Properties predicted by machine learning for real and hypothetical materials

C6H11NO4 (space group C2) / ML-r²SCAN / bulk modulus 18.5 GPa
TaNi2Te2S (space group No. 11) / ML-r²SCAN+rVV10 / bulk modulus 38.3 GPa
Th4Ti3SiC8 (space group No. 62) / ML-GGA-PBEsol / bulk modulus 183 GPa
Nb2W3Tc3N12 (space group No. 189) / ML-GGA-PBEsol / bulk modulus 292 GPa
CoNi6Al5 (space group No. 71) / ML-r²SCAN / bulk modulus 180 GPa
MnFe2Si3 (space group No. 65) / ML-r²SCAN / bulk modulus 218 GPa
La6Th4Ga10Ni2Ag3 (space group P3m1) / ML-r²SCAN / bulk modulus 72 GPa
Mg10InBi4 (space group I4/m) / ML-r²SCAN+rVV10 / bulk modulus 38.1 GPa